Surrogate-model predictions

ML-estimated r²SCAN+rVV10 predicts that pyrite CuS2(110) on tetragonal MnGa(001) has an interfacial work of separation of 3.5 J/m².
ML-estimated r²SCAN+rVV10 predicts that Ni(001) on K-ended KMgF3(001) (cubic perovskite structure) (remark: this method failed a lab check: a work of adhesion's change between two substrates) has an interfacial work of separation of 0.4 J/m².
ML-estimated r²SCAN+rVV10 gives cubic LaRu2(100) on cubic AlAs(110) (remark: this method failed a lab check: work of separation) an interfacial work of separation of 2 J/m².
ML-estimated r²SCAN+rVV10 gives Fm-3m LaTe(100) on P63/mmc Pm(0001) an interfacial work of separation of 1.4 J/m².
ML-estimated r²SCAN+rVV10 predicts that Ru(0001) on a MnP-structured PtSi(011) substrate (remark: this method has passed no lab check, and failed one on pairs that react) has an interfacial work of separation of 3.8 J/m².
ML-estimated r²SCAN+rVV10 gives P63/mmc Sm(0001) on P63mc Ru7B3(10-10) an interfacial work of separation of 4.3 J/m².
ML-estimated r²SCAN+rVV10 predicts that Cu3Au(111) on a baryte-structured BaSO4(100) substrate (remark: this method failed a lab check: a work of adhesion's change between two substrates) has an interfacial work of separation of 0.5 J/m².
ML-estimated r²SCAN+rVV10 predicts that body-centered cubic Na(100) on cubic Ca(100) has an interfacial work of separation of 0.6 J/m².